Estimated by a model fitted to DFT

- polar orthorhombic HfO2, Ca on Hf's site next to Cu on Hf's site: ML-predicted HSE06 complex binding energy with E_F at the conduction band's bottom -0.67 eV
- α-quartz SiO2, H interstitial next to a Na interstitial: estimated HSE06 binding energy (positive if they attract) (Fermi level at the conduction band's bottom) -0.25 eV